Machine-learning estimates, not calculations

BaNiO3(10-10) (P63/mmc) deposited on Ba2MgWO6(111) (Fm-3m)
functional: ML-r2SCAN+rVV10
work of separation: 1.62 J/m²

I4/m Ti4O5(001) on Pm-3m MgPd(100)
functional: ML-r2SCAN+rVV10
work of separation: 2.15 J/m²

Rh2P(100) (Fm-3m) deposited on CuS2(110) (Pa-3)
functional: ML-r2SCAN+rVV10
work of separation: 3.52 J/m²

HfMo2(100) (Fd-3m) deposited on ZrS3(001) (P21/m)
functional: ML-r2SCAN+rVV10
remark: this method failed a lab check: work of separation
work of separation: 2.87 J/m²

Ru5Si3(010) (Pbam) deposited on HfSe2(0001) (P-3m1)
functional: ML-r2SCAN+rVV10
remark: this method failed a lab check: work of separation
work of separation: 0.86 J/m²

Fd-3m HfW2(100) on Fm-3m Rh2P(110)
functional: ML-r2SCAN+rVV10
work of separation: 4.64 J/m²

Pnma Pt3Ge2(001) on Pm-3n Nb3Ge(111)
functional: ML-r2SCAN+rVV10
work of separation: 3.59 J/m²

La2O2S(01-11) (P-3m1) deposited on CaZn2As2(10-11) (P-3m1)
functional: ML-r2SCAN+rVV10
work of separation: 1.17 J/m²

Mo2N(001) (I41/amd) deposited on MgPd(110) (Pm-3m)
functional: ML-r2SCAN+rVV10
work of separation: 2.7 J/m²

LiTl(111) (Pm-3m) deposited on FeNi3(111) (Pm-3m)
functional: ML-r2SCAN+rVV10
work of separation: 2.24 J/m²

RhTe(10-10) (P63/mmc) deposited on GdScO3(110) (Pnma)
functional: ML-r2SCAN+rVV10
remark: this method failed a lab check: work of separation
work of separation: 0.61 J/m²

Al2O3(100) (C2/m) deposited on SiS2(110) (Ibam)
functional: ML-r2SCAN+rVV10
work of separation: 0.22 J/m²

C2/m CuAl(001) on Pm-3m ScF3(110)
functional: ML-r2SCAN+rVV10
remark: this method failed a lab check: work of separation
work of separation: 0.8 J/m²

HoTe(100) (Fm-3m) deposited on LiAlSi(110) (F-43m)
functional: ML-r2SCAN+rVV10
remark: this method failed a lab check: work of separation
work of separation: 1 J/m²

HfW2(110) (Fd-3m) deposited on Cu2ZnGeS4(110) (I-42m)
functional: ML-r2SCAN+rVV10
remark: this method failed a lab check: work of separation
work of separation: 3.01 J/m²

YMg(100) (Pm-3m) deposited on Ag3Sn(001) (Pmmn)
functional: ML-r2SCAN+rVV10
work of separation: 2.43 J/m²